{"formula": "InAl2Sc6ZrSr6", "sg": "P-1", "xc": "ML-r²SCAN", "average linear thermal expansivity at T = 300 K [×10⁻⁶ K⁻¹]": 13.5}
{"formula": "amorphous Ti69B19Nb8N4 oxide", "xc": "ML-r2SCAN+rVV10", "remark": "a learned potential made the glass", "elastic modulus (E) [GPa]": 101}